Machine-learning estimates, not calculations

When As on B's site next to interstitial Na in cubic BAs (space group F-43m) is calculated with ML-estimated DFT-HSE06, the complex binding energy (isolated defects minus complex) for As_B (q = 0) + Na_i (q = +1) ⇌ (As_B–Na_i) (q = +1) is 0.42 eV.
When a C_O-Ag_Si pair in alpha-quartz silicon(IV) oxide (space group No. 154) is calculated with surrogate DFT-HSE06, the complex binding energy (isolated defects minus complex) for Ag_Si (q = -3) + C_O (q = 0) ⇌ (Ag_Si–C_O) (q = -3) is 0.55 eV.
When a Cu_i-Hf_Ti pair in anatase (titanium(IV) oxide) is calculated with ML-estimated DFT-HSE06, the complex binding energy (isolated defects minus complex) for Hf_Ti (q = 0) + Cu_i (q = +3) ⇌ (Hf_Ti–Cu_i) (q = +3) is 0 eV.
When an O_Ge-As_Ge pair in zinc-blende SiGe (modeled as an ordered alloy) is calculated with surrogate DFT-HSE06, the complex binding energy (isolated defects minus complex) for As_Ge (q = +1) + O_Ge (q = 0) ⇌ (As_Ge–O_Ge) (q = +1) is 0.49 eV.
We ran ML-estimated DFT-HSE06 on an Y_Ga-P_N pair in wurtzite gallium mononitride and found that its complex binding energy (isolated defects minus complex) for P_N (q = 0) + Y_Ga (q = 0) ⇌ (P_N–Y_Ga) (q = 0) is -0.44 eV.
When a Pt_Si-N_C pair in 3C-carborundum (space group No. 216) is calculated with ML-predicted DFT-HSE06, the complex binding energy (isolated defects minus complex) for N_C (q = +1) + Pt_Si (q = 0) ⇌ (N_C–Pt_Si) (q = +1) is 0.55 eV.
When a Ni_i-Fe_i pair in wurtzite aluminium nitride (space group No. 186) is calculated with estimated DFT-HSE06, the complex binding energy (isolated defects minus complex) for Fe_i (q = +1) + Ni_i (q = 0) ⇌ (Fe_i–Ni_i) (q = +1) is 0.44 eV.
We ran estimated DFT-HSE06 on an Y_Ga-C_Ga pair in beta-gallia (space group No. 12) and found that its complex binding energy (isolated defects minus complex) for neutral pair from neutral constituents is 0.47 eV.
When a Lu_Hf-Li_Hf pair in monoclinic hafnium dioxide (space group No. 14) is calculated with ML-predicted DFT-HSE06, the complex binding energy (isolated defects minus complex) for Li_Hf (q = +1) + Lu_Hf (q = -1) ⇌ (Li_Hf–Lu_Hf) (q = 0) is 0.86 eV.
We ran ML-estimated DFT-HSE06 on a Ge_Ga-F_P pair in 3C-gallium monophosphide and found that its complex binding energy (isolated defects minus complex) for F_P (q = -2) + Ge_Ga (q = +1) ⇌ (F_P–Ge_Ga) (q = -1) is 1.64 eV.
When C on O's site next to interstitial Li in bixbyite In2O3 (space group Ia-3) is calculated with surrogate DFT-HSE06, the complex binding energy (isolated defects minus complex) for C_O (q = +6) + Li_i (q = +1) ⇌ (C_O–Li_i) (q = +7) is -1.68 eV.
When a Na_i-As_S pair in molybdenite (molybdenum(IV) sulfide) (space group No. 194) is calculated with estimated DFT-HSE06, the complex binding energy (isolated defects minus complex) for E_F at the CBM is 0.52 eV.
We ran estimated DFT-HSE06 on Mo on Si's site next to interstitial Mn in diamond cubic Si (space group Fd-3m) and found that its complex binding energy (isolated defects minus complex) for neutral pair from neutral constituents is 0.88 eV.
When a F_O-Be_Ge pair in rutile germanium oxide (space group No. 136) is calculated with ML-DFT-HSE06, the complex binding energy (isolated defects minus complex) for Be_Ge (q = -2) + F_O (q = +1) ⇌ (Be_Ge–F_O) (q = -1) is 1.56 eV.
We ran ML-estimated DFT-HSE06 on a Si_N-P_N pair in beta-trisilicon tetranitride and found that its complex binding energy (isolated defects minus complex) for neutral pair from neutral constituents is 0.81 eV.
When a Zn_Hf-Be_Hf pair in hafnium zirconate (HfZrO4) (space group No. 7) (modeled as an ordered alloy) is calculated with estimated DFT-HSE06, the complex binding energy (isolated defects minus complex) for Be_Hf (q = 0) + Zn_Hf (q = -1) ⇌ (Be_Hf–Zn_Hf) (q = -1) is 1.35 eV.